Predictions of a model fitted to DFT:

With ML-r2SCAN, we obtain for a-Se-Lu (32 at.% Lu, balance Se) (remark: a learned potential made the glass) a static dielectric constant of 16.2.
Calculations on amorphous tantalum titanium zinc germanium oxide (Ta0.44Ti0.25Zn0.21Ge0.1O2.01) with ML-r2SCAN (remark: a learned potential made the glass) yield a static dielectric constant of 18.7.
Calculations on amorphous zirconium aluminum hafnium oxide (Zr0.64Al0.24Hf0.12O1.88) with ML-r2SCAN (remark: a learned potential made the glass) yield a static dielectric constant of 20.0.
With ML-r2SCAN, we obtain for amorphous Zr39Si32Ta29 oxide (remark: a learned potential made the glass) a static dielectric constant of 13.1.
With ML-r2SCAN, we obtain for amorphous boron strontium aluminum oxide (B0.67Sr0.24Al0.09O1.38) (remark: a learned potential made the glass) a static dielectric constant of 6.84.
With ML-r2SCAN, we obtain for a-Se-Sn-Ge (15 at.% Sn and 14 at.% Ge, balance Se) (remark: a learned potential made the glass) a static dielectric constant of 10.9.
Calculations on amorphous Rh48In30Hf17Ga5 oxide with ML-r2SCAN (remark: a learned potential made the glass) yield a static dielectric constant of 16.6.
Calculations on amorphous boron silicon potassium oxide (B0.52Si0.41K0.07O1.635) with ML-r2SCAN (remark: a learned potential made the glass) yield a static dielectric constant of 4.08.
Calculations on amorphous tantalum tin barium oxide (Ta0.43Sn0.42Ba0.15O2.065) with ML-r2SCAN (remark: a learned potential made the glass) yield a static dielectric constant of 15.5.
Calculations on a-Te-Si-Ge-As (35 at.% Si, 11 at.% Ge and 9 at.% As, balance Te) with ML-r2SCAN (remark: a learned potential made the glass) yield a static dielectric constant of 13.3.
Calculations on amorphous Zn56Sr44 oxynitride with 47% N with ML-r2SCAN (remark: a learned potential made the glass) yield a static dielectric constant of 14.8.
With ML-r2SCAN, we obtain for a-IGTO (Sn:In:Ga = 37:37:26) (remark: a learned potential made the glass) a static dielectric constant of 14.6.
Calculations on amorphous Hf47V25Y18La10 oxide with ML-r2SCAN (remark: a learned potential made the glass) yield a static dielectric constant of 19.6.
Calculations on a-Ta-Si-O (cation ratio Ta:Si = 83:17) with ML-r2SCAN (remark: a learned potential made the glass) yield a static dielectric constant of 14.9.
With ML-r2SCAN, we obtain for a-Si25.8Al13.9O36.2N24.1 (remark: a learned potential made the glass) a static dielectric constant of 7.24.
With ML-r2SCAN, we obtain for amorphous Al12Sn9Se59Si20 (remark: a learned potential made the glass) a static dielectric constant of 9.9.
With ML-r2SCAN, we obtain for amorphous Al84Hf16 oxynitride with 9% N (remark: a learned potential made the glass) a static dielectric constant of 10.5.
Calculations on a-S-Nb-Te-Ag (25 at.% Nb, 24 at.% Te and 22 at.% Ag, balance S) with ML-r2SCAN (remark: a learned potential made the glass) yield a static dielectric constant of 22.9.
Calculations on a-Zr32Al3.2O57.1N7.8 with ML-r2SCAN (remark: a learned potential made the glass) yield a static dielectric constant of 24.2.
Calculations on a-Ir-C-H (44 at.% C and 5 at.% H, balance Ir, 2.531 g/cc) with ML-r2SCAN (remark: a learned potential made the glass) yield a static dielectric constant of 15.8.
Calculations on a-SiB0.923 (2.172 g/cc) with ML-r2SCAN (remark: a learned potential made the glass) yield a static dielectric constant of 18.8.
Calculations on amorphous Al67Hf21Ti12 oxide with ML-r2SCAN (remark: a learned potential made the glass) yield a static dielectric constant of 12.6.
With ML-r2SCAN, we obtain for amorphous boron silicon lanthanum oxide (B0.43Si0.37La0.2O1.685) (remark: a learned potential made the glass) a static dielectric constant of 7.5.
With ML-r2SCAN, we obtain for a-C-P-Si-N (28 at.% P, 18 at.% Si and 11 at.% N, balance C, 2.535 g/cc) (remark: a learned potential made the glass) a static dielectric constant of 12.3.